Hg2CdTe3 in No. 9, interstitial iodine by an ML model of the study of a defect (r²SCAN+rVV10, against HSE06's band edges) (remark: further charges may be stable) -> defect's formation energy in mid-gap, under the growth that favours it 1.93 eV